AgCuPd$_{6}$ (space group P4/mmm, No. 123); ML-r2SCAN meta-GGA; density of states at the Fermi energy: 1.0 per eV per atom
Ca$_{3}$Co$_{4}$P$_{8}$Zr$_{3}$ (space group R$\bar{3}$m, No. 166); ML-r2SCAN meta-GGA; K/μ: 1.6
interface of InAs with Cd$_{0.375}$Zn$_{0.625}$Se (substrate: InAs(110)); ML-HSE06 with spin–orbit coupling; estimated bandgap of Zn$_{0.625}$Cd$_{0.375}$Se: 1.3 eV
GaLiO$_{7}$V$_{2}$ (space group C2, No. 5); ML-r2SCAN meta-GGA; highest phonon frequency ω$_{max}$: 1038 1/cm
Ca$_{2}$CuN$_{4}$Ni$_{3}$ (space group P$\bar{4}$m2, No. 115); ML-r2SCAN meta-GGA; T$_{D}$: 483 K
Pd$_{3}$Se$_{4}$ (space group R$\bar{3}$m, No. 166); ML-r2SCAN+rVV10; electronic density of states at the Fermi level N(E$_{F}$): 0.40 per eV per atom
MgMnCuIn (space group P4mm); ML-r2SCAN meta-GGA; imaginary part of the dielectric constant due to interband transitions at 3 eV: 12
copper cobalt tin selenide (space group I$\bar{4}$2m, No. 121); ML-r2SCAN+rVV10; energy separation to the next conduction band: 0.7 eV
Ru3Mo2Pd (space group P-3m1); ML-r2SCAN meta-GGA; Young's modulus: 319 GPa
CoMg$_{2}$O$_{6}$Sb (space group P2$_{1}$/m, No. 11); ML-r2SCAN+U shifted to the HSE06 gap; maximum theoretical PV efficiency for a 0.5-micrometer-thick absorber (direct absorption only): 4 %
F$_{5}$O$_{2}$P$_{2}$RbSe (space group P2$_{1}$/m, No. 11); ML-r2SCAN+rVV10; electron effective mass m$_{n}$* (density of states): 5 m_e
As$_{3}$NS$_{3}$Y$_{8}$ (space group R$\bar{3}$m, No. 166); ML-r2SCAN meta-GGA; intensity reflection coefficient at 650 nm: 26 %